crystal  method  density ρ [g cm⁻³]
amorphous S36Si35Te29  an ML model of a learned potential  2.83
amorphous Si64Sc21Ta15 oxide  an ML model of a learned potential  3.24
amorphous Y35Mg31Si25Al9 oxide  an ML model of a learned potential  3.78
amorphous silicon lanthanum oxide (La/(Si+La) = 0.28)  an ML model of a learned potential  3.43
a-Te-Sb-Ga (23 at.% Sb and 11 at.% Ga, balance Te)  an ML model of a learned potential  5.81
a-SiYSrON (15.1 at.% Si, 15.1 at.% Y, 10.6 at.% Sr, 50.9 at.% O and 8.3 at.% N)  an ML model of a learned potential  4.14
a-Te-S-Si-Ge (26 at.% S, 18 at.% Si and 4 at.% Ge, balance Te)  an ML model of a learned potential  3.98
amorphous Si13As12Se75  an ML model of a learned potential  3.73